Surrogate-model predictions

AlAs [F-43m], Si interstitial migration, zinc-blende, net charge 0 / surrogate HSE06 / migration barrier: 0.97 eV